Estimated by a model fitted to DFT

Calculations on a Fm-3m Ag(100)/Pm-3m LaSn3(100) stack with ML-predicted r2SCAN+rVV10 yield a work of separation of 1.61 J/m^2.